compound	symmetry	system	theory	heat of solution ΔH_sol from the pure element [eV]
C	P63/mmc	dilute Ru solute	ML-r2SCAN+rVV10	5.3
Mn	Im-3m	dilute Al solute	ML-r²SCAN	-0.7
fcc elemental rhodium	-	dilute limit of Mg doping	ML-r²SCAN	-0.8
Au	Fm-3m	dilute Pt solute	ML-r²SCAN	0.0
aluminium	P6_3/mmc, #194	dilute limit of Cr doping	ML-r²SCAN	-0.2
face-centered cubic palladium	-	dilute limit of Ru doping	ML-r²SCAN	0.5
elemental ruthenium	P6_3/mmc, #194	dilute limit of Sn doping	ML-r²SCAN	0.8
elemental phosphorus	Fm-3m, #225	dilute limit of Sn doping	ML-r²SCAN	0.6
face-centered cubic platinum	-	dilute limit of Ag doping	ML-r²SCAN	0.1
elemental chromium	Im-3m, #229	dilute limit of Cu doping	ML-r²SCAN	0.9
scandium	Pm-3n, #223	dilute limit of Mo doping	ML-r²SCAN	0.8
Ag	Fm-3m	dilute Ba solute	ML-r²SCAN	1.1